Estimates for ideal, clean interfaces

Formula; Theory; Remark; Work of separation W_sep [J m⁻²]
film of PtIn2(111) on Na2Te(111); surrogate r2SCAN+rVV10; this method failed a lab check: work of separation; 0.47
film of Cu3Au(111) on Ti3SiC2(0001); surrogate r2SCAN+rVV10; -; 4.07